Compound  Symmetry  Case  Theory  Remark  (+/0) charge transition level above the VBM [eV]
CoLiO2  No. 33  point defect V_O  ML-hybrid DFT (HSE06)  further charges may be stable  1.4
Ga2O5Sr2  No. 55  point defect Y_Sr  ML-hybrid DFT (HSE06)  further charges may be stable  3.7
B6CaHfO18Sr6  No. 148  point defect La_Ca  ML-r²SCAN with HSE06 band edges  further charges may be stable  5.3
S5Zn3Zr  No. 157  point defect V_S  ML-hybrid DFT (HSE06)  further charges may be stable  1.5
Al5C3N  No. 194  point defect V_N  ML-r²SCAN with HSE06 band edges  further charges may be stable  2.4
S3TaTl  No. 62  point defect Cl_S  ML-hybrid DFT (HSE06)  further charges may be stable  1.1
Bi2Mg2Sr  No. 164  point defect Te_Bi  ML-r²SCAN+rVV10 with HSE06 band edges  further charges may be stable  1.1
Cr2GaO8Rb  No. 12  point defect Sn_Ga  ML-hybrid DFT (HSE06)  further charges may be stable  2.7
Mg2P2Se6  No. 148  point defect Sb_Se  ML-r²SCAN+rVV10 with HSE06 band edges  further charges may be stable  0.8
As4CdGeIn2  No. 121  point defect Sb_Ge  ML-r²SCAN+rVV10 with HSE06 band edges  further charges may be stable  0.5
GeO2S4Si4  No. 119  point defect Ge_i  ML-DD-RSH-CAM  further charges may be stable  2.2
SrB2Te4  P21/c  Cl on Te's site  ML-hybrid DFT (HSE06)  further charges may be stable  1.2